C22H16Sr3N30S6 in I212121; ML-r2SCAN+rVV10; conduction-band effective mass 9.4 m₀
Sr3HgIr4F24 in P2/c; ML-r2SCAN; conduction-band effective mass 28 m₀
Fr2NaVCl6 in Fm-3m; ML-r2SCAN+U+rVV10; conduction-band effective mass 12.1 m₀
La$_{16}$Te$_3$SeO$_{20}$ in C222$_1$, #20; ML-r2SCAN; conduction-band effective mass 1.29 m₀
C$_2$H$_8$N$_6$NiS$_2$ in P2$_1$/c, #14; ML-r2SCAN+rVV10; conduction-band effective mass 8.2 m₀
CrAg$_3$As$_2$S$_6$O$_{24}$ in P1, #1; ML-r2SCAN; conduction-band effective mass 10.8 m₀
Ca$_8$TmLu$_3$IrRh$_3$O$_{20}$ in P2$_1$/c, #14; ML-r2SCAN; conduction-band effective mass 4.1 m₀
K$_4$In$_3$Co$_2$B$_3$O$_{12}$ in P4$_1$, #76; ML-r2SCAN; conduction-band effective mass 0.72 m₀
C$_{16}$H$_{10}$BrF$_3$N$_2$O in P$\bar{1}$, #2; ML-r2SCAN+rVV10; conduction-band effective mass 6.7 m₀
Ba$_3$Lu$_2$O$_5$I$_2$ in I4/mmm, #139; ML-r2SCAN+rVV10; conduction-band effective mass 0.58 m₀
LiSmBa2H8 in P-3; ML-r2SCAN; conduction-band effective mass 0.95 m₀
SnCl$_2$·2H$_2$O in P2$_1$/c, #14; ML-r2SCAN+rVV10; conduction-band effective mass 1.21 m₀
ScSnF$_7$ in P2$_1$, #4; ML-r2SCAN; conduction-band effective mass 1.05 m₀
TlCu$_3$S$_2$ in P$\bar{3}$m1, #164; ML-r2SCAN+rVV10; conduction-band effective mass 0.40 m₀
Li4Ba3Ge2N6 in C2/m; ML-r2SCAN; conduction-band effective mass 0.75 m₀
Ra$_3$Bi$_2$SeO$_9$ in P2$_1$2$_1$2$_1$, #19; ML-r2SCAN; conduction-band effective mass 0.76 m₀